Surrogate-model predictions

Within estimated DFT (r2SCAN), carbon hopping between interstitial positions in zinc monoselenide (-2 charge state) is found to have a migration barrier of 1 eV.
A scandium atom occupying a zirconium lattice site complexed with a copper interstitial in monoclinic ordered Hf0.5Zr0.5O2 [Pc] (ordered arrangement of the alloy atoms) was studied in ML-estimated hybrid DFT (HSE06), where its binding energy of the complex (Sc_Zr[0] + Cu_i[2+] ⇌ (Sc_Zr–Cu_i)[2+], energy cost of separating the pair) equals 0.68 eV.
A chlorine interstitial complexed with a copper interstitial in monoclinic gallia was studied in ML-hybrid DFT (HSE06), where its binding energy of the complex (neutral pair from neutral constituents, energy cost of separating the pair) equals 1.47 eV.
A copper interstitial complexed with a fluorine interstitial in alpha-quartz silicon(IV) oxide was studied in ML-estimated hybrid DFT (HSE06), where its binding energy of the complex (Cu_i[+] + F_i[0] ⇌ (Cu_i–F_i)[+], energy cost of separating the pair) equals 1.93 eV.
Within estimated hybrid DFT (HSE06), a nickel atom occupying a boron lattice site complexed with an oxygen atom occupying a nitrogen lattice site in hexagonal boron nitride is found to have a binding energy of the complex (neutral pair from neutral constituents, energy cost of separating the pair) of 5.52 eV.
Within surrogate hybrid DFT (HSE06), an oxygen vacancy defect complexed with a copper interstitial in theta-aluminium oxide (remark: shallow levels aren't counted) is found to have an ε(3+/+) − Ev of 2.42 eV.
Vac_C-mediated W_C diffusion in diamond-cubic carbon (+1 charge state) was studied in ML-estimated DFT (r2SCAN), where its migration barrier equals 8.63 eV.
A bromine atom occupying a sulfur lattice site complexed with a sulfur vacancy defect in molybdenite (molybdenum(IV) sulfide) [P63/mmc] was studied in ML-estimated hybrid DFT (HSE06) (remark: shallow levels aren't counted), where its acceptor ionization energy (0/-) equals 1.05 eV.
Within ML-estimated hybrid DFT (HSE06), iron hopping between interstitial positions in rutile tin(IV) oxide (+1 charge state) is found to have a migration barrier of 0.22 eV.
Within ML-predicted hybrid DFT (HSE06), a carbon atom occupying an oxygen lattice site complexed with a nickel interstitial in hexagonal lanthanum(III) oxide [P-3m1] is found to have a binding energy of the complex (neutral pair from neutral constituents, energy cost of separating the pair) of 1.3 eV.
C on Si's site next to interstitial Co in diamond cubic Si [Fd-3m] was studied in ML-estimated hybrid DFT (HSE06), where its binding energy of the complex (neutral pair from neutral constituents, energy cost of separating the pair) equals 0.08 eV.
A calcium atom occupying a tungsten lattice site complexed with a titanium atom occupying a tungsten lattice site in 2H-tungsten(IV) selenide was studied in ML-estimated hybrid DFT (HSE06), where its binding energy of the complex (neutral pair from neutral constituents, energy cost of separating the pair) equals 0.86 eV.
Within ML-estimated hybrid DFT (HSE06), a fluorine interstitial complexed with interstitial zinc in zinc monoxide is found to have a binding energy of the complex (Fermi level in the middle of the gap, energy cost of separating the pair) of 1.45 eV.
Within surrogate hybrid DFT (HSE06), a phosphorus atom occupying a copper lattice site complexed with a copper vacancy defect in cubic dicopper oxide [Pn-3m] (remark: shallow levels aren't counted) is found to have an ε(+/0) − Ev of 1.19 eV.
Within surrogate hybrid DFT (HSE06), a niobium atom occupying a zirconium lattice site complexed with a tantalum atom occupying a zirconium lattice site in monoclinic zirconium oxide [P21/c] is found to have a binding energy of the complex (neutral pair from neutral constituents, energy cost of separating the pair) of 0.39 eV.
A lithium interstitial complexed with a sodium interstitial in α-quartz germanium oxide was studied in ML-estimated hybrid DFT (HSE06) (remark: shallow levels aren't counted), where its ε(2+/0) − Ev equals 3.89 eV.
Within ML-predicted hybrid DFT (HSE06), an aluminum atom occupying a carbon lattice site complexed with a germanium atom occupying a silicon lattice site in 4H-carborundum is found to have a binding energy of the complex (Al_C[-] + Ge_Si[0] ⇌ (Al_C–Ge_Si)[-], energy cost of separating the pair) of -0.02 eV.
Within ML-predicted DFT (r2SCAN), tantalum hopping between interstitial positions in gallium monophosphide (+4 charge state) is found to have a migration barrier of 2.05 eV.
A titanium atom occupying a gallium lattice site complexed with a beryllium interstitial in monoclinic indium gallium zinc oxide [P2/m] (ordered arrangement of the alloy atoms) was studied in ML-estimated hybrid DFT (HSE06), where its binding energy of the complex (Ti_Ga[+] + Be_i[2+] ⇌ (Ti_Ga–Be_i)[3+], energy cost of separating the pair) equals -0.69 eV.
Vac_Si-mediated Ni_Si diffusion in fluorite-type cobalt disilicide was studied in estimated DFT (r2SCAN), where its migration barrier equals 1.74 eV.
Within ML-hybrid DFT (HSE06), a silver atom occupying a lanthanum lattice site complexed with an oxygen vacancy defect in rhombohedral lanthanum aluminum oxide [R-3c] is found to have a binding energy of the complex (Fermi level in the middle of the gap, energy cost of separating the pair) of 1.19 eV.
Within ML-hybrid DFT (HSE06), a magnesium atom occupying a beryllium lattice site complexed with a magnesium atom occupying a beryllium lattice site in α-beryllium monoxide is found to have a binding energy of the complex (neutral pair from neutral constituents, energy cost of separating the pair) of -0.07 eV.
Within ML-predicted hybrid DFT (HSE06), a lithium atom occupying a magnesium lattice site complexed with a tellurium atom occupying an oxygen lattice site in magnesium monoxide is found to have a binding energy of the complex (Li_Mg[-] + Te_O[3+] ⇌ (Li_Mg–Te_O)[2+], energy cost of separating the pair) of 2.52 eV.
An iodine atom occupying a nitrogen lattice site complexed with a lithium atom occupying an aluminum lattice site in aluminium nitride was studied in ML-predicted hybrid DFT (HSE06) (remark: shallow levels aren't counted), where its ε(2+/+) − Ev equals 0.74 eV.
B on Ga's site next to interstitial Cl in zinc-blende GaAs [F-43m] was studied in ML-estimated hybrid DFT (HSE06), where its binding energy of the complex (Fermi level in the middle of the gap, energy cost of separating the pair) equals 0.42 eV.
A tin atom occupying a silicon lattice site complexed with a hydrogen interstitial in β-trisilicon tetranitride was studied in ML-predicted hybrid DFT (HSE06) (remark: shallow levels aren't counted), where its ε(-/3-) − Ev equals 5.14 eV.
Within ML-hybrid DFT (HSE06), a sulfur atom occupying an oxygen lattice site complexed with an yttrium atom occupying an indium lattice site in cubic indium sesquioxide (remark: shallow levels aren't counted) is found to have an ε(4+/2+) − Ev of 0.87 eV.
Br on O's site next to interstitial Co in monoclinic HfO2 [P21/c] was studied in ML-hybrid DFT (HSE06), where its binding energy of the complex (Br_O[+] + Co_i[+] ⇌ (Br_O–Co_i)[2+], energy cost of separating the pair) equals -0.01 eV.
Ge on Ga's site next to Hf on Ga's site in wurtzite GaN [P63mc] was studied in ML-hybrid DFT (HSE06), where its binding energy of the complex (Ge_Ga[+] + Hf_Ga[+] + 2 e⁻ ⇌ (Ge_Ga–Hf_Ga)[0], energy cost of separating the pair) equals -0.43 eV.
Within ML-DFT (r2SCAN), Si migration by the interstitial mechanism in BAs [F-43m] (zinc-blende, charge -2) is found to have a migration barrier of 1.54 eV.
Within ML-predicted hybrid DFT (HSE06), an indium atom occupying an yttrium lattice site complexed with a titanium atom occupying an yttrium lattice site in cubic yttrium(III) oxide [Ia-3] is found to have a binding energy of the complex (neutral pair from neutral constituents, energy cost of separating the pair) of 0.15 eV.
C migration by the interstitial mechanism in Si2N2O [Cmc21] (orthorhombic, charge +4) was studied in ML-DFT (r2SCAN), where its migration barrier equals 1.79 eV.